compound & method & interface energy [J/m²] \\
\hline
ZnO(000-1)/VCoSi interface & ML-DFT (r2SCAN) & 0.49 \\
Ir on InP(110) & ML-DFT (r2SCAN) & 0.66 \\
ZnO(0001)/ZrGa2 interface & ML-DFT (r2SCAN) & -2.09 \\
6H-SiC(000-1)/HfSi2 interface & ML-DFT (r2SCAN) & 1.72 \\
GaN(0001)/ErGa3 interface & ML-DFT (r2SCAN) & 0.83 \\
3C-SiC(100)/WNi4 interface & ML-DFT (r2SCAN) & 1.26 \\
AlGaN2(0001)/TiZn2 interface & ML-DFT (r2SCAN) & -0.18 \\
HfN on AlP(110) & ML-DFT (r2SCAN) & 1.41 \\
GaN(10-10)/RhPb2 interface & ML-DFT (r2SCAN) & 1.57 \\
AlGaN2(000-1)/W2B interface & ML-DFT (r2SCAN) & 2.49 \\
O-terminated diamond(111)/YIr interface & ML-DFT (r2SCAN) & -5.65 \\
AlAs(110)/Ta interface & ML-DFT (r2SCAN) & 0.80 \\
Si(111)/NbCr2 interface, with segregated Mo & ML-DFT (r2SCAN) & 0.36 \\
AlSb(001)/Y5Ge3 interface & ML-DFT (r2SCAN) & -0.18 \\
β-Ga2O3(-201)/NbPt2 interface & ML-DFT (r2SCAN) & 1.41 \\
α-Ga2O3(0001)/TiRu interface & ML-DFT (r2SCAN) & -0.43 \\